Rough figures, taken from calculations and perturbed at random

wurtzite GaN, O replacing a N atom paired with the N vacancy; approximate HSE06; stabilization energy of the pair in O_N(+1) + v_N(+1) → O_N–v_N(+2) -0.49 eV
monoclinic HfO2 [P21/c], Sr on Hf's site next to Sr on Hf's site; approximate HSE06 (remark: the host may rearrange around Sr_Hf–Sr_Hf(-2); the host may rearrange around Sr_Hf(0)); binding energy associated with Sr_Hf(-2) + Sr_Hf(0) → Sr_Hf–Sr_Hf(-2) 1.04 eV
tungstenite (WS2) [P63/mmc], O on S's site next to Re on W's site; approximate HSE06 (remark: the donor level of Re_W is probably too deep); neutral binding energy -0.41 eV
germanium, substitutional As on the Ge sublattice paired with a S atom occupying a Ge site; approximate HSE06 (remark: at or just beyond a band edge in HSE06); energy of the +1/-1 transition above the valence band top 1.14 eV
bulk 2H-MoS2, C on S's site next to Re on Mo's site; approximate HSE06 (remark: the donor level of Re_Mo is probably too deep); energy gain upon C_S(0) + Re_Mo(+1) → C_S–Re_Mo(+1) -0.27 eV
diamond cubic Si [Fd-3m], Au substituting for Si paired with interstitial O; approximate HSE06; binding energy when E_F lies at the conduction band's bottom 0.55 eV
wurtzite AlN, nearest-neighbour configuration of Si at a site normally held by Al and one B atom in place of a host Al atom; approximate HSE06; binding energy at E_F = the conduction band's bottom 0.93 eV
bcc W, diffusing C interstitials; approximate r2SCAN; migration barrier (in all three dimensions) 1.43 eV
alpha-Al2O3 [R-3c], La substituting for Al paired with the La_Al substitutional defect at nearest-neighbour distance; approximate HSE06; binding energy (positive if they attract) (Fermi level at the valence band's top) -0.46 eV
GeO2 [P3121], Si on interstitial sites with charge 0, α-quartz; approximate r2SCAN (remark: r2SCAN's barrier changed by +0.45 eV from the smaller supercell to the larger, so it may not be converged in the cell's size; In r2SCAN a form with the displaced host atom further from the guest, or the host further rearranged, lies up to 0.1 eV below the lowest compact form; At the highest saddle the closed shell isn't the lowest electronic state); migration barrier (in all three dimensions) 3.38 eV
4H-SiC, complex of a B_C substitution and nitrogen in place of one carbon atom; approximate HSE06; transition level below conduction band (+1/0) 3.09 eV
monoclinic ZrO2 [P21/c], complex of Si substituting for Zr and Ta on the Zr sublattice at nearest-neighbour separation; approximate HSE06; energy released by the reaction Si_Zr(+1) + Ta_Zr(+1) → Si_Zr–Ta_Zr(+2) -0.22 eV